Surrogate-model predictions for materials that may not exist.

crystal & space group & method & daylight through a 10 nm film [%] \\
\hline
La2RuIr3 & P63/mmc & ML-r²SCAN & 15.6 \\